Neural-network predictions for known or invented materials (not calculations)

ML-r²SCAN+D4 run on Y₂O₂(TiO₃) (#63) finished: G-modulus = 55 GPa
ML-r²SCAN and r²SCAN+rVV10 run on Be₄AsPI₂ (#121) finished: clamped-ion dielectric permittivity ε(∞) = 6.29
ML-HSE06 hybrid DFT run on Mn₁₃H₁₁N₃O₂Te (#2) finished: estimated bandgap energy = 1.90 eV
ML-r²SCAN+rVV10 run on Fm-3m CaF2(110) on Pm-3m LaMg(111) (remark: this method failed a lab check) finished: work of interfacial separation = 1.10 J m⁻²